Estimates, from a fitted model

# ML-estimated coefficient of linear thermal expansion [ppm/°C]; ML-estimated thermal conductivity [W/(cm K)]
NdGa3Ni0.08Cu0.92 is 15 0.286
Nd2BaS4 is 13 0.0138
Ce5Co3Pt is 13 0.0128
Cd2Ir2O7 is 5.7 0.0461
Ag4SeS0.25Te0.75 is 19 0.00208
K3GaPdH5 is 30 0.0165
TmHSe2 is 14 0.0257
RhInO3 is 7.9 0.080
TiLi4As2F18 is 23 0.0158
Ni0.77Zn0.23O is 12 0.112
LaCr0.9Mg0.1O3 is 9 0.0435
Ga2B2Pb3WO12 is 10 0.0117
B3Mg10Br3O13 is 11 0.0444
SrZnCr2C2S9 is 14 0.0109
WPb2S5 is 20 0.0089
PdRu7 is 7.2 0.81
GaNi9Pt6 is 12 0.431
CaIn4Au is 19 0.329
hexagonal Hf2AlO (space group P6_3/mmc) is 9 0.234
Ti0.08Fe1.92C0.262N0.658 is 16 0.055
hexagonal Rb2Ni2TeO6 (space group P6_3/mcm) is 20 0.0261
Rb3Al3CuSi6S19 is 13 0.0098
NGe is 9 0.51
Mo0.21V0.79 is 8 0.332